Properties predicted by machine learning for possibly hypothetical materials

RbLuO$_{2}$(10$\bar{1}$4) [R$\bar{3}$m]/ErNiSb(110) [F$\bar{4}$3m] by ML-r²SCAN+rVV10 with HSE06 band edges (remark: 4f levels left out) -> ΔE$_{c}$ (RbLuO$_{2}$ relative to ErNiSb) 1.16 eV